# Output of a DFT surrogate for known or invented materials (not simulated directly)

We ran ML-r²SCAN on a La/ZrO2 gate stack, with 7 O/nm² at the interface (remark: a learned potential made the glass; this method failed a lab check) and found that its effective gate work function φm,eff is 3.5 eV.
When an Al3Ti/HfO2 gate stack, with 2 O/nm² at the interface is calculated with ML-r²SCAN (remark: a learned potential made the glass; this method failed a lab check), the effective gate work function φm,eff is 3.6 eV.
When a Ti3In/HfO2 gate stack is calculated with ML-r²SCAN (remark: a learned potential made the glass; this method failed a lab check), the effective gate work function φm,eff is 3.6 eV.
We ran ML-r²SCAN on a crystalline TaC/Al2O3 gate stack (remark: a learned potential made the glass; this method failed a lab check) and found that its effective gate work function φm,eff is 3.8 eV.
We ran ML-r²SCAN on a Rh3Mg/HfO2 gate stack, with 2 O/nm² at the interface (remark: a learned potential made the glass; this method failed a lab check) and found that its effective gate work function φm,eff is 4.5 eV.
When a V3Lu/HfO2 gate stack is calculated with ML-r²SCAN (remark: a learned potential made the glass; this method failed a lab check), the effective gate work function φm,eff is 3.4 eV.
We ran ML-r²SCAN on a crystalline V3ZrC4/ZrO2 gate stack, with 2 O/nm² at the interface (remark: a learned potential made the glass; this method failed a lab check) and found that its effective gate work function φm,eff is 3.7 eV.
We ran ML-r²SCAN on Zn3La on amorphous HfO2 (remark: a learned potential made the glass; this method failed a lab check) and found that its effective gate work function φm,eff is 3.4 eV.